Surrogate-model predictions

According to ML-estimated HSE06, the Ba$_{\mathrm{B}}$–As$_{\mathrm{N}}$ center in c-BN (remark: shallow levels aren't counted) has a (+/0) level relative to the valence band maximum of 2.27 eV.
According to estimated r²SCAN, the Ge–vacancy pair moving on the Ta sublattice in rock salt TaC has a migration barrier of 4.37 eV.
At the estimated HSE06 level, the Sb$_{\mathrm{Si}}$–Ga$_{\mathrm{Si}}$ center in 4H-SiC in P6$_3$mc, No. 186 shows a binding energy of the complex for n-type limit, E$_F$ = E$_c$ (energy cost of separating the pair) of 0.42 eV.
At the ML-predicted HSE06 level, the Y$_{\mathrm{Ca}}$–C$_{\mathrm{F}}$ center in CaF$_2$ in Fm$\bar{3}$m, No. 225 shows a binding energy of the complex for C$_{\mathrm{F}}$[-] + Y$_{\mathrm{Ca}}$[+] ⇌ (C$_{\mathrm{F}}$-Y$_{\mathrm{Ca}}$)[0] (energy cost of separating the pair) of 1.23 eV.
According to ML-estimated r²SCAN, the Sb–vacancy pair moving on the Al sublattice in θ-Al$_2$O$_3$ (1- charge state) has a migration barrier of 3.02 eV.
According to ML-r²SCAN, migration of the Br interstitial in rutile SnO$_2$ (1+ charge state) has a migration barrier of 0.51 eV.
According to ML-predicted HSE06, the Li$_{\mathrm{i}}$–Cu$_{\mathrm{Si}}$ center in Si$_2$N$_2$O in Cmc2$_1$, No. 36 has a binding energy of the complex for neutral defects (energy cost of separating the pair) of 6.1 eV.
According to surrogate HSE06, the Sn$_{\mathrm{Ga}}$–Re$_{\mathrm{Zn}}$ center in InGaZnO$_4$ in P2/m, No. 10 (ordered alloy structure) has a binding energy of the complex for Re$_{\mathrm{Zn}}$[+] + Sn$_{\mathrm{Ga}}$[+] + e⁻ ⇌ (Re$_{\mathrm{Zn}}$-Sn$_{\mathrm{Ga}}$)[+] (energy cost of separating the pair) of -0.32 eV.
According to surrogate HSE06, vanadium at an interstitial site neighboring F at an interstitial site in Si has a binding energy of the complex for neutral defects (energy cost of separating the pair) of 1.82 eV.
At the estimated HSE06 level, the V$_{\mathrm{O}}$–C$_{\mathrm{La}}$ center in rhombohedral perovskite LaAlO$_3$ shows a binding energy of the complex for C$_{\mathrm{La}}$[2-] + V$_{\mathrm{O}}$[0] ⇌ (C$_{\mathrm{La}}$-V$_{\mathrm{O}}$)[2-] (energy cost of separating the pair) of 1.46 eV.
At the ML-HSE06 level, migration of the Te interstitial in tetragonal SrTiO$_3$ (6+ charge state) shows a migration barrier of 2.9 eV.
At the estimated HSE06 level, the Li$_{\mathrm{i}}$–Ag$_{\mathrm{Al}}$ center in AlN (remark: shallow levels aren't counted) shows a (0/-) level relative to the valence band maximum of 1.64 eV.
At the ML-predicted HSE06 level, Sn on O's site next to Sr on Sn's site in α-SnO in P4/nmm shows a binding energy of the complex for Sn$_{\mathrm{O}}$[4+] + Sr$_{\mathrm{Sn}}$[0] + h⁺ ⇌ (Sn$_{\mathrm{O}}$-Sr$_{\mathrm{Sn}}$)[5+] (energy cost of separating the pair) of 0.76 eV.
At the ML-predicted HSE06 level, the Li$_{\mathrm{i}}$–Sn$_{\mathrm{C}}$ center in cubic diamond (C) shows a binding energy of the complex for neutral defects (energy cost of separating the pair) of 1.37 eV.
According to surrogate HSE06, the Zn$_{\mathrm{Ge}}$–Zn$_{\mathrm{Ge}}$ center in Ge has a binding energy of the complex for Zn$_{\mathrm{Ge}}$[2-] + Zn$_{\mathrm{Ge}}$[2-] ⇌ (Zn$_{\mathrm{Ge}}$-Zn$_{\mathrm{Ge}}$)[4-] (energy cost of separating the pair) of -1.45 eV.
At the ML-estimated HSE06 level, vanadium at an interstitial site neighboring Ge incorporated on the Ga sublattice in GaN (remark: shallow levels aren't counted) shows a (4+/3+) level relative to the valence band maximum of 0.76 eV.